Machine-learning estimates, not calculations

[estimated hybrid DFT (HSE06)] wurtzite GaN [P63mc], Ge on Ga's site next to Mn on Ga's site: pairing energy ((Ge_Ga-Mn_Ga)^{0} from Ge_Ga^{1+} + Mn_Ga^{1-}, positive = bound) = 0.52 eV